Machine-learning estimates, not calculations

| formula | functional | work of separation [J/m²] |
|---|---|---|
| Pm-3n W(111) on C2/m TaTe2(20-1) | ML-predicted r2SCAN+rVV10 | 2.41 |